Within ML-DFT-r2SCAN, ScNiTe2NO5 in R3 is found to have a static permittivity of 13.4.